Properties predicted by machine learning for materials that may not exist (not simulated directly)

Within ML-r²SCAN, Cr and In on each other's sites in In15Cr in P-6m2 (charge: 0) is found to have a swap energy ΔE_swap for two nearby atoms of 0.73 eV.
the TaC–diamond(110) interface was studied in ML-r2SCAN with HSE06 band edges (remark: this method failed a lab check), where its n-type SBH equals 4.33 eV.